{"compound": "amorphous Zr43Si26Hf18Sr13 oxynitride with 32% N", "method": "ML-r2SCAN with HSE06's shift", "remark": "a learned potential made the glass; this method failed a lab check", "predicted Tauc gap [eV]": 3.72}
{"compound": "Be2O4Zr", "space_group": "Cmmm, #65", "system": "Li incorporated on the Be sublattice (Li_Be)", "method": "ML-r2SCAN with HSE06 band edges", "remark": "further charges may be stable", "transition level above valence band (0/-1) [eV]": 1.03}
{"compound": "Ga8Gd7O24Y", "space_group": "Pnma, #62", "method": "ML-DFT-r2SCAN", "electron effective mass [electron masses]": 0.56}
{"compound": "Cr3Ga2Mn4Ta18", "space_group": "P-62m, #189", "method": "ML-DFT-HSE06", "predicted band gap [eV]": 0.00}
{"compound": "AuPd6Zn", "space_group": "P4/mmm, #123", "method": "ML-DFT-r2SCAN", "formation energy [eV per atom]": -0.19}
{"compound": "Co3Fe4Rh", "space_group": "Im-3m, #229", "method": "ML-DFT-r2SCAN", "bulk modulus [GPa]": 205}
{"compound": "HfGe2(010) (Cmcm)/Si3N4(10-10) (P63/m) interface", "method": "ML-r2SCAN+rVV10 with HSE06 band edges", "remark": "this method failed a lab check", "electron barrier [eV]": 3.39}
{"compound": "amorphous Sb oxynitride with 23% N", "method": "ML-DFT-HSE06", "remark": "a learned potential made the glass", "predicted gap with tail states [eV]": 2.67}
{"compound": "LiO4SeTl", "space_group": "P63, #173", "method": "ML-r2SCAN+U", "hole mass [m_e]": 4.0}
{"compound": "ordered Al0.5In0.5Sb0.75As0.25(103) surface", "space_group": "P-4m2, #115", "system": "from the bulk band edges", "method": "ML-DFT-HSE06", "ionization energy [eV]": 4.96}
{"compound": "Sr2Mg5Zn4", "space_group": "C2/m", "method": "ML-DFT-r2SCAN", "plasma frequency [eV]": 4.24}
{"compound": "a-Sb–Te–Se–S (21 at.% Sb, 35 at.% Te, 19 at.% Se and 25 at.% S)", "method": "ML-r2SCAN+rVV10", "remark": "a learned potential made the glass", "formation energy [eV/atom]": -0.03}
{"compound": "Ca4Ga5Mg7P6Pd14(111) surface", "space_group": "I-4m2, #119", "method": "ML-DFT-r2SCAN", "work function [eV]": 3.91}
{"compound": "AgAlSiTe4", "space_group": "I-4, #82", "method": "ML-DFT-r2SCAN", "shear modulus [GPa]": 17.8}
{"compound": "BaTe2(112) (I4/mcm) grown on KO(110) (Cmce)", "method": "ML-r2SCAN+rVV10", "remark": "this method failed a lab check", "work of separation [J/m²]": 0.65}
{"compound": "NiRhIO6", "space_group": "P-31c", "method": "ML-evGW0", "predicted band gap [eV]": 2.40}